# Properties predicted by machine learning

ML-r2SCAN meta-GGA predicts that tetragonal NiRu5Si4 (space group P4/mmm) has a hydrostatic bulk modulus of 267 GPa.
ML-r2SCAN meta-GGA gives orthorhombic HfPtIn2 (space group Cmcm) an interband ε2 (1 eV) of 31.6.
ML-r²SCAN+rVV10 shifted to the HSE06 gap predicts that triclinic Re2WN2O11F5 (space group P-1) has an estimated onset above band gap of 0.060 eV.
ML-r2SCAN meta-GGA predicts that hexagonal Ti6CoTe2 (space group P-62m) has a reflectance (550 nm) of 51.4 %.
ML-r²SCAN+rVV10 shifted to the HSE06 gap gives cubic Cs2LiNpCl6 (space group Fm-3m) a Abbe number of 45.2.
ML-r²SCAN+U shifted to the HSE06 gap gives orthorhombic Ca3Cr2TaO9 (space group Ama2) a refractive index at 589 nm (along c) of 2.06.
ML-r2SCAN meta-GGA predicts that monoclinic Mg6Pd5Pt5Au6 (space group Pm) has a reflectance (550 nm) of 58.5 %.
ML-r²SCAN+rVV10 and r²SCAN predicts that tetragonal HgZnTe2 (space group P-4m2) has a largest shear d of 4.3 pC/N.
ML-r²SCAN+rVV10 predicts that amorphous Ag76Y24 oxide (remark: a learned potential made the glass) has a mean coordination of the cations of 5.10.
ML-r²SCAN with HSE06 band edges predicts that the point defect Li_{Cd} in monoclinic Cd2Si2AsP3 (space group C2) (remark: further charges may be stable) has a transition level below conduction band (0/-1) of 1.92 eV.
ML-r2SCAN meta-GGA gives orthorhombic ZrCuCd (space group Cmcm) an estimated band gap with spin-orbit coupling of 0.00 eV.
ML-r2SCAN meta-GGA gives rhombohedral Ni2ZnGe2Sb2 (space group R-3m) (remark: probably metallic, and in good metals electrons carry most of the heat) a minimum lattice thermal conductivity of 0.643 W/(m K).